Learned estimates of DFT results for known or invented materials:

ML-DFT-r2SCAN run on Ca3Pb4S7 (C2/m), (31-3) surface plane, from the bulk band edges finished: ionization potential = 4.53 eV
ML-r2SCAN+rVV10 run on K3Ce3Zn2Si3S15 (Pmm2) finished: bulk modulus = 33.2 GPa